Estimates, from a fitted model

Columns: ML-estimated formation enthalpy [eV per atom]; ML-estimated bulk modulus B [GPa]; ML-estimated Young modulus [GPa]; ML-estimated highest phonon frequency [cm⁻¹]
GaClO -1.89 32 53 770
Ti2Pb -0.22 110 118 252
PrFO -4.16 120 153 439
Na9O2 -0.67 13 12.5 292
Co2O3 -1.27 240 295 675
MoN0.6204Li0.3196 -0.44 240 257 649
PtIn -0.55 140 137 179
Gd3Pt4 -1.14 130 107 188
BaH6SO7 -1.59 31 30.4 3214
KScCl4 (No. 14) -2.37 17 23.8 341
Cs2KMnCl6 -1.97 17 20.3 327
CaMn2 0.02 59 78 250
IF3 -1.33 13 22.8 601
HgMo3Br14 -0.68 14 19.1 342
Nd2O -2.03 67 88 281
Ir8Au41 0.13 190 104 165
CdH2 0.17 28 37.7 1407
LaO -3.13 130 167 304
NaBrO2F2 -1.10 22 30.3 771
TlAgS2 -0.19 46 37.3 314
CuTa 0.01 180 182 204
Ho5H3 -0.51 61 76 760
KPBr6 -0.78 11 13.7 382
K6BaSe3Br20 -1.13 16 18.9 228
K4Ga2Au7 -0.34 40 38.1 203
YbCo5 -0.11 130 146 288
Gd7In2 -0.40 46 64 130
CuSi9CN13 -1.05 180 236 1363
Mo(OH)2 -1.14 68 103 2623
HNO3 -0.43 14 20.3 2782
YIO -3.02 38 57 524
GaI2Pt (No. 225) -0.56 26 27.1 242